Estimates, from a fitted model

Columns: ML-estimated Debye temperature θ_D [K]; ML-estimated volume per atom [Å³ per atom]
PdCaO₃, 491 11.2
B5Rh4, 519 9.7
ZnRh₂Hf, 352 15.1
Cu₀.₀₆Ni₀.₉₄Rh₅, 453 13.4
TaSe1.82S0.18, 202 22
Cu₂CaSb₂, 234 21
CoMgF₄, 520 11.4
Ir₂MgSi₂, 339 14.8
Nb₀.₈₈Zr₀.₁₂, 251 18.6
tetragonal MoIn₂O₆ [P4₂/mnm], 469 12.1
CaHfSb₂, 238 27
Ir₄SeO₂, 248 13.9
Mg0.3Hg0.7Se, 161 28
Zn₀.₃Mn₀.₇Te, 181 29
Na2Nd2Ge3, 266 25
PdNbZr, 259 18.2
GaKTe₂, 164 32
PbRhTa, 246 19.8
Ba5Ti6Al4Bi8, 184 28
KCOS, 222 19.7
BaCrAs₂Os, 247 21
CoYSb₂, 288 22
GaH₁₂Si₃N, 279 12.3
Cu₄LuO, 279 13.1